According to ML-r2SCAN, largely disordered LaSr on top of amorphous HfSiO4 (remark: a learned potential made the glass) has an unrelaxed work of adhesion of 3.13 J m-2.

At the ML-r²SCAN+rVV10 with HSE06 band edges level, Pnma LaYO3(100) contacted by Pmmn Ag3Sn(100) (remark: this method failed a lab check) shows a barrier height Φ_Bn of 3.19 eV.

At the ML-r2SCAN level, PdCu2Zn5 (space group I4/mmm) shows an estimated bandgap energy of 0.00 eV.

According to ML-HSE06 + SOC, Si0.09375Ge0.90625/Si0.8125Ge0.1875 on Ge(110) (remark: this method failed a lab check) has a band offset VBM(first layer) − VBM(second layer) of 0.41 eV.

According to ML-r²SCAN+rVV10, the (001) surface of zinc germanium dinitride (space group Pmc21) has a surface formation energy of 1.85 J m-2.

According to ML-r2SCAN, NaRhGeO4 (space group Pmmn) (at 300 K) has a lattice thermal conductivity without isotope scattering of 12.1 W/mK.

According to ML-r2SCAN, In2Ga24Ag18Bi (space group Immm) has a Drude plasma frequency of 4.57 eV.

At the ML-r2SCAN level, Tm2Ga6B6As7 (space group R3m) shows a Drude plasma frequency of 2.39 eV.

At the ML-r2SCAN level, K2Cr2HAsO10 (space group P3221) (remark: without LO-TO splitting) shows a highest Γ-point phonon frequency of 1909 cm-1.

According to ML-r²SCAN+rVV10, CrMo2Se4S2 (space group Pc) (remark: without LO-TO splitting) has a highest Γ-point phonon frequency of 417 cm-1.

According to ML-r²SCAN+U+rVV10, RbMgCuCl6 (space group C2) has an E_form of -1.46 eV atom⁻¹.

At the ML-r2SCAN level, glassy SiLaCaOx (Si:La:Ca = 55:27:18) (remark: a learned potential made the glass) shows a total dielectric constant (electronic + ionic) of 10.9.

At the ML-r2SCAN level, Mn3Pd2Bi (space group P4/mmm) shows a G of 31.7 GPa.

At the ML-r²SCAN+rVV10 level, Fr2Au (space group P-3m1) shows an E_form of -0.15 eV atom⁻¹.

At the ML-r²SCAN+rVV10 level, Si3As2Au2Se4 (space group P4/nmm) shows an estimated bandgap energy of 0.16 eV.

At the ML-r²SCAN+rVV10 level, a neutral Al vacancy in ordered In0.5Al0.5Sb (space group I-42d) (aluminum-rich environment) shows a formation enthalpy of 2.85 eV.